Surrogate-model predictions

| formula | theory | remark | work of separation [J m⁻²] |
|---|---|---|---|
| tetragonal tantalum dioxide (100) grown on monoclinic calcium orthovanadate (11-2) | estimated r2SCAN+rVV10 | this method failed a lab check: work of separation | 1.16 |
| CsCl-type TbMg(110) grown on trigonal silica(10-10) | estimated r2SCAN+rVV10 | this method failed a lab check: work of separation | 3.41 |
| tetragonal Ir3Si(110) grown on orthorhombic bismuth oxysulfide (110) | estimated r2SCAN+rVV10 | this method failed a lab check: work of separation | 1.92 |
| tetragonal BaCu2O2(100) grown on orthorhombic lanthanum borate (011) | estimated r2SCAN+rVV10 | - | 1.38 |
| body-centered cubic lithium(100) grown on B1 lithium fluoride (100) | estimated r2SCAN+rVV10 | this method failed a lab check: work of separation | 0.39 |
| hexagonal tungsten mononitride (0001) grown on tetragonal tellurium dioxide (110) | estimated r2SCAN+rVV10 | this method failed a lab check: work of separation | 3.59 |
| cubic potassium hexachloroplatinate (100) grown on Nowotny–Juza lithium zinc nitride (100) | estimated r2SCAN+rVV10 | - | 0.67 |
| bct indium(101) grown on cubic Laves phase NdMg2(111) | estimated r2SCAN+rVV10 | - | 1.89 |
| I-42d CdSnP2(110) on P21/c As2S3(010) | estimated r2SCAN+rVV10 | - | 0.34 |
| Cu3Au-type NbIr3(100) grown on hexagonal zirconium(0001) | estimated r2SCAN+rVV10 | - | 6.27 |
| P4/mbm Ta3B2(100) on P4/mbm Mo3B2(100) | estimated r2SCAN+rVV10 | - | 7.57 |
| cubic ScPt3(100) grown on α-Ga(001) | estimated r2SCAN+rVV10 | - | 3.74 |